Properties predicted by machine learning (not first-principles results)

When ZnTe(110) covered by cubic GeTe(100), fit 2 is calculated with ML-r²SCAN+rVV10 (remark: this method failed a lab check), the work of separation W<sub>sep</sub> is 0.32 J/m2. We ran ML-r²SCAN+rVV10 on amorphous C45Si29N19O7 at 2.955 g/cm³ (remark: a learned potential made the glass) and found that its energy of formation from the elements is -0.32 eV atom⁻¹.